Estimated by a model fitted to DFT

According to surrogate r2SCAN+rVV10, cubic Pd3Sn(100) with a hexagonal Zr5Al3C(10-10) overlayer has an interface separation energy of 4.52 J/m².